- AlAs0.375P0.625/GaAs0.625Sb0.375, (001) orientation, at the in-plane lattice constant of In0.5Ga0.5P: ML-HSE06 + spin-orbit coupling (remark: this method failed a lab check) CBM of GaAs0.625Sb0.375 relative to AlAs0.375P0.625 0.31 eV
- In0.75Al0.25As0.375Sb0.625/In0.1875Al0.8125As0.125Sb0.875, (110) orientation, at the in-plane lattice constant of GaSb: ML-HSE06 + spin-orbit coupling (remark: this method failed a lab check) CBM of In0.1875Al0.8125As0.125Sb0.875 relative to In0.75Al0.25As0.375Sb0.625 0.66 eV
- In0.5625Al0.125Ga0.3125As/MgS0.8125Se0.1875 on Al0.5625Ga0.4375As(110): ML-HSE06 + spin-orbit coupling (remark: this method failed a lab check) CBM of MgS0.8125Se0.1875 relative to In0.5625Al0.125Ga0.3125As 0.75 eV
- Zn0.6875Cd0.3125S0.8125Te0.1875/MgS0.3125Se0.4375Te0.25, (001) orientation, at the in-plane lattice constant of GaAs: ML-HSE06 + spin-orbit coupling (remark: this method failed a lab check) CBM of MgS0.3125Se0.4375Te0.25 relative to Zn0.6875Cd0.3125S0.8125Te0.1875 0.63 eV
- InAs0.3125Sb0.6875/In0.8125Al0.1875As0.0625P0.9375, (001) orientation, at the in-plane lattice constant of In0.625Al0.375As: ML-HSE06 + spin-orbit coupling (remark: this method failed a lab check) CBM of In0.8125Al0.1875As0.0625P0.9375 relative to InAs0.3125Sb0.6875 0.28 eV
- Si0.34375Ge0.65625/Si0.9375Sn0.0625, (110) orientation, at the in-plane lattice constant of Ge: ML-HSE06 + spin-orbit coupling (remark: this method failed a lab check) CBM of Si0.9375Sn0.0625 relative to Si0.34375Ge0.65625 -0.32 eV
- InAs0.9375P0.0625/Al0.1875Ga0.8125Sb on AlSb(001): ML-HSE06 + spin-orbit coupling (remark: this method failed a lab check) CBM of Al0.1875Ga0.8125Sb relative to InAs0.9375P0.0625 0.95 eV
- InP/In0.1875Ga0.8125As, (001) orientation, at the in-plane lattice constant of AlAs: ML-HSE06 + spin-orbit coupling (remark: this method failed a lab check) CBM of In0.1875Ga0.8125As relative to InP -0.06 eV
- AlP0.9375Sb0.0625/GaAs0.125P0.875, (001) orientation, at the in-plane lattice constant of GaAs: ML-HSE06 + spin-orbit coupling (remark: this method failed a lab check) CBM of GaAs0.125P0.875 relative to AlP0.9375Sb0.0625 0.37 eV
- In0.125Al0.1875Ga0.6875As0.5Sb0.5/Al0.75Ga0.25As0.0625Sb0.9375, (001) orientation, at the in-plane lattice constant of GaSb: ML-HSE06 + spin-orbit coupling (remark: this method failed a lab check) CBM of Al0.75Ga0.25As0.0625Sb0.9375 relative to In0.125Al0.1875Ga0.6875As0.5Sb0.5 0.77 eV
- Zn0.6875Cd0.3125Se/Cd0.625Mg0.375S, (001) orientation, at the in-plane lattice constant of Si0.53125Ge0.46875: ML-HSE06 + spin-orbit coupling (remark: this method failed a lab check) CBM of Cd0.625Mg0.375S relative to Zn0.6875Cd0.3125Se -0.04 eV
- In0.625Ga0.375As/InAs0.4375P0.5625, (001) orientation, at the in-plane lattice constant of In0.75Ga0.25P: ML-HSE06 + spin-orbit coupling (remark: this method failed a lab check) CBM of InAs0.4375P0.5625 relative to In0.625Ga0.375As 0.15 eV
- In0.125Ga0.875As0.1875Sb0.8125/MgSe0.8125Te0.1875, (001) orientation, at the in-plane lattice constant of GaSb: ML-HSE06 + spin-orbit coupling (remark: this method failed a lab check) CBM of MgSe0.8125Te0.1875 relative to In0.125Ga0.875As0.1875Sb0.8125 0.66 eV
- In0.8125Ga0.1875As0.6875P0.3125/In0.5Ga0.5As, (110) orientation, at the in-plane lattice constant of GaAs: ML-HSE06 + spin-orbit coupling (remark: this method failed a lab check) CBM of In0.5Ga0.5As relative to In0.8125Ga0.1875As0.6875P0.3125 0.06 eV
- InAs0.125P0.875/In0.125Al0.6875Ga0.1875As0.3125P0.6875, (001) orientation, at the in-plane lattice constant of GaAs: ML-HSE06 + spin-orbit coupling (remark: this method failed a lab check) CBM of In0.125Al0.6875Ga0.1875As0.3125P0.6875 relative to InAs0.125P0.875 0.26 eV
- CdS0.375Se0.625/In0.0625Al0.9375As, (001) orientation, at the in-plane lattice constant of InSb: ML-HSE06 + spin-orbit coupling (remark: this method failed a lab check) CBM of In0.0625Al0.9375As relative to CdS0.375Se0.625 0.40 eV
- In0.5Al0.125Ga0.375As/Zn0.5Mg0.5Se, (001) orientation, at the in-plane lattice constant of ZnSe0.3125Te0.6875: ML-HSE06 + spin-orbit coupling (remark: this method failed a lab check) CBM of Zn0.5Mg0.5Se relative to In0.5Al0.125Ga0.375As 0.71 eV
- ZnTe/MgS0.375Te0.625, (110) orientation, at the in-plane lattice constant of Hg0.25Mg0.75Se: ML-HSE06 + spin-orbit coupling (remark: this method failed a lab check) CBM of MgS0.375Te0.625 relative to ZnTe -0.10 eV
- In0.75Ga0.25As/Al0.3125Ga0.6875As0.875Sb0.125, (001) orientation, at the in-plane lattice constant of GaAs: ML-HSE06 + spin-orbit coupling (remark: this method failed a lab check) CBM of Al0.3125Ga0.6875As0.875Sb0.125 relative to In0.75Ga0.25As 0.79 eV
- In0.875Ga0.125As/Hg0.4375Zn0.25Mg0.3125S0.3125Se0.6875, (001) orientation, at the in-plane lattice constant of InP: ML-HSE06 + spin-orbit coupling (remark: this method failed a lab check) CBM of Hg0.4375Zn0.25Mg0.3125S0.3125Se0.6875 relative to In0.875Ga0.125As 0.14 eV
- In0.5625Al0.125Ga0.3125As/In0.75Ga0.25P, (110) orientation, at the in-plane lattice constant of InP: ML-HSE06 + spin-orbit coupling (remark: this method failed a lab check) CBM of In0.75Ga0.25P relative to In0.5625Al0.125Ga0.3125As 0.15 eV
- Ga0.0625Al0.9375P0.875Sb0.125/GaAs0.8125P0.1875, (001) orientation, at the in-plane lattice constant of Al0.1875Ga0.8125As: ML-HSE06 + spin-orbit coupling (remark: this method failed a lab check) CBM of GaAs0.8125P0.1875 relative to Ga0.0625Al0.9375P0.875Sb0.125 0.33 eV
- In0.5625Ga0.4375As0.8125Sb0.1875/Al0.1875Ga0.8125As0.5625Sb0.4375, (001) orientation, at the in-plane lattice constant of GaAs: ML-HSE06 + spin-orbit coupling (remark: this method failed a lab check) CBM of Al0.1875Ga0.8125As0.5625Sb0.4375 relative to In0.5625Ga0.4375As0.8125Sb0.1875 0.64 eV
- In0.8125Ga0.1875As0.9375P0.0625/In0.625Al0.375As, (001) orientation, at the in-plane lattice constant of In0.6875Al0.3125P: ML-HSE06 + spin-orbit coupling (remark: this method failed a lab check) CBM of In0.625Al0.375As relative to In0.8125Ga0.1875As0.9375P0.0625 0.47 eV